Surrogate-model predictions

Calculations on Pm-3m PdCu3(110) on R-3m RbLuO2(10-14) with surrogate r2SCAN+rVV10 (remark: this method failed a lab check: work of separation) yield a work of separation of 1.2 J/m².